Surrogate-model predictions (not first-principles results)

When the (110) facet of cubic Th6Zn3In8Ni3 (space group I-43d, No. 220) is calculated with ML-r2SCAN, the adsorption energy of O by r2SCAN is -2.76 eV.